A fitted model's guesses for materials that may not exist (not calculations):

[ML-r2SCAN] TaPd6Au (P-6m2): plasma frequency along the direction where it is highest = 3.83 eV
[ML-r2SCAN] CaYRu2Sn2 (P4mm): plasma frequency along the direction where it is highest = 2.76 eV
[ML-r2SCAN] V3Fe (Cmmm): plasma frequency along the direction where it is highest = 5.83 eV
[ML-r2SCAN] Au4Zr5 (I4/mmm): plasma frequency along the direction where it is highest = 3.82 eV
[ML-r2SCAN] NbZn15 (P-6m2): plasma frequency along the direction where it is highest = 5.02 eV
[ML-r2SCAN] Pd2InZr (Pmna): plasma frequency along the direction where it is highest = 4.22 eV
[ML-r2SCAN] Mo2Ni3Ir4 (C2/m): plasma frequency along the direction where it is highest = 4.23 eV
[ML-r2SCAN] Y3RhIr2In3 (P-62m): plasma frequency along the direction where it is highest = 4.17 eV
[ML-r2SCAN] Zr2Cu2Ga3 (Cmcm): plasma frequency along the direction where it is highest = 3.45 eV
[ML-r2SCAN] ZrMoGe (I4/mmm): plasma frequency along the direction where it is highest = 4.23 eV
[ML-r2SCAN] Y4C2TeSe (P-6m2): plasma frequency along the direction where it is highest = 1.90 eV
[ML-r2SCAN] Nb3Zn2Ru6Au (I4/mmm): plasma frequency along the direction where it is highest = 3.87 eV